Learned estimates of DFT results (not simulated directly):

The (111) surface of TiCuAl2 (P4/mmm) was studied in ML-RPBE, where its RPBE ΔE$_{ads}$(*C) equals 1.75 eV.

Within ML-DFT (r2SCAN), the (110) surface plane of SnHfNi$_2$ (Fm$\bar{3}$m, #225) is found to have a r²SCAN ΔE$_{ads}$(H) of -0.90 eV.

The (0001) surface of MnGa3Sn4 (P-3m1) was studied in an ML model of the study of adsorption in HSE06 (starting from r2SCAN's structures), where its DFT-HSE06 adsorption energy of atomic hydrogen equals 0.23 eV.

The (111) surface plane of Au$_2$Sr (Fd$\bar{3}$m, #227) was studied in an ML model of the study of adsorption in HSE06 (starting from r2SCAN+rVV10's structures), where its CO adsorption energy (HSE06) equals -0.79 eV.

The (110) surface of IrSi2 (Pmmn) was studied in an ML model of the study of adsorption in HSE06 (starting from r2SCAN's structures), where its DFT-HSE06 adsorption energy of atomic sulfur equals -0.97 eV.

The (110) surface plane of Ni$_{15}$Co$_5$Se$_{16}$ (P4/mmm, #123) was studied in ML-DFT (r2SCAN), where its r²SCAN ΔE$_{ads}$(S) equals -0.59 eV.

Within ML-DFT (r2SCAN), the (10$\bar{1}$0) surface plane of Cd$_5$Mg$_3$SbN (P3m1, #156) is found to have a r²SCAN ΔE$_{ads}$(O) of -0.68 eV.

Within ML-RPBE, the (011) surface plane of BiYbLi (Pnma, #62) is found to have a RPBE ΔE$_{ads}$(*H) of -0.37 eV.

Within ML-RPBE, the (0001) surface plane of TiInV$_4$C$_2$ (P$\bar{6}$m2, #187) is found to have a RPBE ΔE$_{ads}$(*S) of -3.35 eV.

The (131) surface plane of Ti$_5$CrN$_6$ (C2/m, #12) was studied in ML-RPBE, where its RPBE ΔE$_{ads}$(*N) equals 0.81 eV.

The (115) surface plane of Al$_7$Sc$_3$ (P$\bar{4}$m2, #115) was studied in an ML model of the study of adsorption in HSE06 (starting from r2SCAN's structures), where its DFT-HSE06 adsorption energy of atomic hydrogen equals -0.82 eV.

The (100) surface plane of Ge$_2$SnO$_6$ (P1, #1) was studied in an ML model of the study of adsorption in HSE06 (starting from r2SCAN+rVV10's structures), where its DFT-HSE06 adsorption energy of atomic sulfur equals 0.75 eV.